| compound | symmetry | case | functional | remark | result |
|---|---|---|---|---|---|
| ZrUSrS$_6$ | P$\bar{3}$1c | (0001) facet | ML-r2SCAN+rVV10 | - | surface energy 0.38 J/m² |
| amorphous Se67Cu33 oxide | - | - | ML-DFT (r2SCAN) | a learned potential made the glass | static dielectric constant 9.8 |
| monolayer Sb2Te3 on Pb(110) | - | - | ML-r2SCAN+rVV10 | - | unrelaxed work of separation 0.47 J/m² |
| amorphous 57.8SnO$_2$–15.6In$_2$O$_3$–26.6WO$_3$ (mol%) | - | - | ML-r2SCAN with HSE06's shift | a learned potential made the glass; this method failed a lab check | estimated Tauc gap 3.35 eV |
| AuCa$_2$Si$_3$ | Pmmm | neutral missing Au atom (v$_{Au}$), Au-rich | ML-DFT (r2SCAN) | - | formation energy 2.07 eV |
| amorphous Si54W45Mg1 oxynitride with 47% N | - | - | ML-r2SCAN+rVV10 | a learned potential made the glass | density 5.58 g/cm³ |
| amorphous 62.1HfO$_2$–14.9B$_2$O$_3$–12.6SiO$_2$–10.3ZrO$_2$ (mol%) | - | - | ML-r2SCAN+rVV10 | a learned potential made the glass | Young's modulus 112 GPa |
| YPd$_3$(110) [Pm$\bar{3}$m]/PbSe(100) [Fm$\bar{3}$m] Schottky contact | - | - | ML-r2SCAN+rVV10 with HSE06 band edges | this method failed a lab check | electron barrier -0.03 eV |
| Cr5Ir3 | P63/mcm | - | ML-DFT (r2SCAN) | - | phonon-limited resistivity at 300 K 54 μΩ cm |
| BiAuZr$_3$ | P2$_1$/m | - | ML-DFT (r2SCAN) | - | plasma frequency 2.34 eV |
| amorphous 40HfO$_2$–30.5ZrO$_2$–24.2SiO$_2$–5.3Y$_2$O$_3$ (mol%) | - | - | ML-r2SCAN+rVV10 | a learned potential made the glass | density 6.25 g/cm³ |
| KCAs | Pmmn | - | ML-DFT (r2SCAN) | - | shear modulus 7.4 GPa |